Properties predicted by machine learning for known or invented materials (not calculations):

formula & space group & system & theory & remark & result \\
\hline
Cs₂RbBAs₂ & C2/c, no. 15 & - & ML-DFT-r2SCAN & - & κL (avg., isotopically pure, 300 K, r2SCAN-BTE) 0.4 W/m·K \\
CaYAlSnO6 & P21 & - & ML-DFT-r2SCAN & without LO-TO splitting & highest phonon wavenumber at q = 0 (without LO–TO splitting) 742 1/cm \\
triniobium aluminide (041) surface & Cmmm, no. 65 & - & ML-DFT-r2SCAN & - & vacuum work function 4.0 eV \\
ordered Mg₀.₄Cd₀.₆Te₀.₂Se₀.₈ & I4̄m2, no. 119 & In incorporated on the Cd sublattice (InCd) & an ML model of the study of a defect (r²SCAN+rVV10, against HSE06's band edges, with one trapped carrier's self-interaction removed) & further charges may be stable & defect formation energy at mid-gap under the most favorable growth conditions -0.1 eV \\
Zn0.5Cd0.5Se/In0.6875Al0.125Ga0.1875As on Si0.25Ge0.75(001) & - & - & ML-HSE06 + spin-orbit coupling & this method failed a lab check & conduction band step from Zn₀.₅Cd₀.₅Se to In₀.₆₈₇₅Al₀.₁₂₅Ga₀.₁₈₇₅As -0.1 eV \\
amorphous germanium-silicon-selenium (47 at.% Ge, 35 at.% Si and 18 at.% Se) & - & - & ML-r²SCAN+rVV10 & a learned potential made the glass & E_form 0.1 eV atom⁻¹ \\
NaNO & P21/c & Y on O's site & ML-DD-RSH-CAM & further charges may be stable & ε(0/-1) − Ev 5.4 eV \\
amorphous Si51Ta49 oxynitride with 12% N & - & - & ML-DFT-HSE06 & a learned potential made the glass & estimated Eg including tail states 3.9 eV \\
WRh₂Zn & P4/mmm, no. 123 & - & ML-DFT-r2SCAN & - & bulk modulus B 248 GPa \\
amorphous (Ti₀.₄₁Si₀.₄₁Hf₀.₁₈)O₂ & - & - & ML-r²SCAN+rVV10 & a learned potential made the glass & E_form -3.2 eV atom⁻¹ \\
interface of Cd₀.₅₆₂₅Mg₀.₄₃₇₅Te with CdTe grown on CdTe(001) & - & - & ML-HSE06 + spin-orbit coupling & this method failed a lab check & conduction band step from Cd₀.₅₆₂₅Mg₀.₄₃₇₅Te to CdTe -0.4 eV \\
Hf₂N₂Se & P6₃/mmc, no. 194 & F incorporated on the Se sublattice (FSe) & ML-DD-RSH-CAM & further charges may be stable & ε(+1/0) − Ev 1.5 eV \\
Cd(101̄0)/MoSi₂N₄ monolayer junction & - & - & ML-r²SCAN+rVV10 & - & work of separation without relaxation 0.3 J/m² \\
HfLiZn2 & Fm-3m & - & ML-DFT-r2SCAN & - & E_f -0.2 eV atom⁻¹ \\
B20H17FN2O4 & P1 & - & ML-r²SCAN+rVV10 & - & effective mass of electrons 6 m_e \\
LiCo₃Ni₄Ge₁₄ & R3, no. 146 & - & ML-DFT-PBEsol & - & resistivity ρ at 300 K 31 μΩ-cm \\